Task: estimate the ML-hybrid DFT (HSE06) result for MgAl2Se4 [Fd-3m].
Answer: clamped-ion dielectric permittivity ε(∞) 6.06

Task: estimate the ML-PBE0 result for Ra₂LuNbO₆ [R-3m].
Answer: clamped-ion dielectric permittivity ε(∞) 4.22

Task: estimate the ML-DFT (r2SCAN) result for VInW₂N₈ [C2/c].
Answer: clamped-ion dielectric permittivity ε(∞) 12.1

Task: estimate the ML-hybrid DFT (HSE06) result for Ir₂O₃ (iridium(III) oxide) [Pnma].
Answer: clamped-ion dielectric permittivity ε(∞) 10.2

Task: estimate the ML-DFT (r2SCAN) result for HgZn₂AsCl₃ [Pmm2].
Answer: ion-clamped dielectric constant (r²SCAN) 4.55

Task: estimate the ML-hybrid DFT (HSE06) result for FeAl₂VO₆ [R3].
Answer: clamped-ion dielectric permittivity ε(∞) 4.36

Q: What does ML-DFT (r2SCAN) give for Zn2UO5 [C2/c]?
A: The clamped-ion dielectric permittivity ε(∞) is 4.39.

Q: What does ML-hybrid DFT (HSE06) give for CsKO [I-4]?
A: The clamped-ion dielectric permittivity ε(∞) is 3.23.

Task: estimate the ML-DFT (r2SCAN) result for wolframite-type gallium niobate.
Answer: clamped-ion dielectric permittivity ε(∞) 4.99

Q: What does ML-hybrid DFT (HSE06) give for La₂SiO₅ (lanthanum oxyorthosilicate) [C2/c]?
A: The clamped-ion dielectric permittivity ε(∞) is 3.26.

Task: estimate the ML-hybrid DFT (HSE06) result for MgSe₂ [I4/mcm].
Answer: clamped-ion dielectric permittivity ε(∞) 6.59

Task: estimate the ML-PBEsol+U result for Cs2MnSnTa2O6F6 [C2/m].
Answer: clamped-ion dielectric permittivity ε(∞) 3.27